Estimated by a model fitted to DFT

We ran ML-HSE on Mo on Sn's site next to interstitial Na in rutile SnO2 in P42/mnm and found that its pair binding energy for Mo_Sn (q = +2) + Na_i (q = +1) → (Mo_Sn–Na_i) (q = +3) (positive if bound) is -0.63 eV.
We ran ML-HSE on the Be_In–Mg_In center in CuAu-type As2GaIn (an ordered alloy) and found that its pair binding energy for neutral pair from neutral constituents (positive if bound) is -0.28 eV.